Properties predicted by machine learning for materials that may not exist

formula; theory; remark; electron injection barrier [eV]
YS/GaN(000-1); ML-r2SCAN with HSE06 band edges; this method failed a lab check; 0.26
LaSi₂/GaN(0001); ML-r2SCAN with HSE06 band edges; this method failed a lab check; 0.34
VCoSi/GaN(000-1); ML-r2SCAN with HSE06 band edges; this method failed a lab check; 0.91
Pd₃B/ZnSe(001); ML-r2SCAN with HSE06 band edges; this method failed a lab check; 1.15
ScPt₃/F-terminated diamond(100); ML-r2SCAN with HSE06 band edges; this method failed a lab check; 1.00
CaAl2 on AlGaN2(0001); ML-r2SCAN with HSE06 band edges; this method failed a lab check; 1.07
ZrGa on Ga2AsSb(110); ML-r2SCAN with HSE06 band edges; this method failed a lab check; 0.04
Pd₃Pb/Ga₂AsSb(110); ML-r2SCAN with HSE06 band edges; this method failed a lab check; 0.20
Mo₃P/O-terminated diamond(110); ML-r2SCAN with HSE06 band edges; this method failed a lab check; 3.53
TiFe₂Ga/BP(110); ML-r2SCAN with HSE06 band edges; this method failed a lab check; 1.25
MgAu on Si(111); ML-r2SCAN with HSE06 band edges; this method failed a lab check; 0.63
Ta₃Au/β-Ga₂O₃(100); ML-r2SCAN with HSE06 band edges; this method failed a lab check; 0.22
V3Si on H-terminated diamond(001); ML-r2SCAN with HSE06 band edges; this method failed a lab check; 4.87
Zr₂Ag/β-Ga₂O₃(001); ML-r2SCAN with HSE06 band edges; this method failed a lab check; -0.08
V₃Rh/AlGaSb₂(110); ML-r2SCAN with HSE06 band edges; this method failed a lab check; 0.44
Ni₄B₃/CdTe(001); ML-r2SCAN with HSE06 band edges; this method failed a lab check; 0.42
TaNi₂Ga/ZnO(10-10); ML-r2SCAN with HSE06 band edges; this method failed a lab check; -0.16
ScRh₃/ZnO(10-10); ML-r2SCAN with HSE06 band edges; this method failed a lab check; -0.28
WIr/AlN(000-1); ML-r2SCAN with HSE06 band edges; this method failed a lab check; 2.77
Pt3Pb on α-Ga2O3(0001); ML-r2SCAN with HSE06 band edges; this method failed a lab check; 1.71
MoB/O-terminated diamond(100); ML-r2SCAN with HSE06 band edges; this method failed a lab check; 3.38
PtZn/AlGaAs₂(110); ML-r2SCAN with HSE06 band edges; this method failed a lab check; 0.91
V₂B₃/GaSb(100); ML-r2SCAN with HSE06 band edges; this method failed a lab check; 0.39
Rh₂Si/GaN(000-1); ML-r2SCAN with HSE06 band edges; this method failed a lab check; 1.05
La3Sn7 on c-BN(001); ML-r2SCAN with HSE06 band edges; this method failed a lab check; 3.71
PdGa/GaN(10-10); ML-r2SCAN with HSE06 band edges; this method failed a lab check; 1.26
VCoSi/4H-SiC(000-1); ML-r2SCAN with HSE06 band edges; this method failed a lab check; 1.45
Cu₂As/Cd₂SeTe(001); ML-r2SCAN with HSE06 band edges; this method failed a lab check; 0.13
ZrNi₃/AlN(000-1); ML-r2SCAN with HSE06 band edges; this method failed a lab check; 2.39
Ti₃SiC₂/O-terminated diamond(100); ML-r2SCAN with HSE06 band edges; this method failed a lab check; 3.66
YAs/3C-SiC(100); ML-r2SCAN with HSE06 band edges; this method failed a lab check; 0.55
V₂Ga₅/Si(110); ML-r2SCAN with HSE06 band edges; this method failed a lab check; 0.53